Ga2 H2 Hg4 P2 Se7 (I4̄2d)
functional: ML-r2SCANh
remark: without LO-TO splitting
highest zone-center phonon frequency: 2021 cm⁻¹

Ti3Zn5 (Pbam)
functional: ML-r²SCAN
remark: without LO-TO splitting
highest zone-center phonon frequency: 274 cm⁻¹

Ca2LaTaO6 (Pc)
functional: ML-r²SCAN
remark: without LO-TO splitting
highest zone-center phonon frequency: 756 cm⁻¹

KNi₂H₄C₅N₉ (Pnnm)
functional: ML-r²SCAN
remark: without LO-TO splitting
highest zone-center phonon frequency: 3361 cm⁻¹

As3 Ca1 Cs1 Mn2 Sr1 (P2₁)
functional: ML-r²SCAN
remark: without LO-TO splitting
highest zone-center phonon frequency: 246 cm⁻¹

MnSrO₃ (manganese strontium oxide) (C2/m)
functional: ML-r2SCAN+U
remark: without LO-TO splitting
highest zone-center phonon frequency: 753 cm⁻¹

HgZrI₄ (mercury zirconium iodide) (C2/c)
functional: ML-r2SCAN+rVV10
remark: without LO-TO splitting
highest zone-center phonon frequency: 204 cm⁻¹

KYMg₄Se₆ (potassium yttrium magnesium selenide) (P3̄m1)
functional: ML-r2SCAN+rVV10
remark: without LO-TO splitting
highest zone-center phonon frequency: 330 cm⁻¹